Estimates, from a fitted model

For each compound: ML-estimated ΔH_f [eV/atom]; ML-estimated linear thermal expansivity [×10⁻⁶ K⁻¹]
TlH₂BrO: -0.88 30
P₃Pt: -0.57 6.3
Pb2GeO4: -1.52 12
Mn₃NbC: -0.26 11
MgK3: 0.08 53
Ag₅Te₆C₆: 0.45 17
TiRh₂: -0.62 10
CsMnO2: -1.93 16